Surrogate-model predictions

Formula	Functional	Remark	Interfacial work of separation [J m⁻²]
Cr$_{3}$C(011)/YScO$_{3}$(100) junction	ML-estimated r2SCAN+rVV10	this method failed a lab check: work of separation	2.51
Ni$_{3}$Si(100)/Fe$_{2}$B(101) junction	ML-estimated r2SCAN+rVV10	-	4.71
P63/mmc La(0001) on Fm-3m SrF2(111)	ML-estimated r2SCAN+rVV10	this method failed a lab check: work of separation	0.63
OsSb$_{2}$(101)/KO(010) junction	ML-estimated r2SCAN+rVV10	-	0.87
cubic C(111)/RbNdS$_{2}$(10$\bar{1}$1) junction	ML-estimated r2SCAN+rVV10	-	0.55
P63/mmc AuSn(0001) on Fm-3m Cs2TeBr6(111)	ML-estimated r2SCAN+rVV10	this method failed a lab check: work of separation	0.32
P-3m1 NiTe2(0001) on P-3m1 Ho2O2Se(01-11)	ML-estimated r2SCAN+rVV10	this method failed a lab check: work of separation	0.4
Re-ended ReB$_{2}$(0001)–In(101) interface	ML-estimated r2SCAN+rVV10	this method has passed no lab check, and failed one on pairs that react	2.86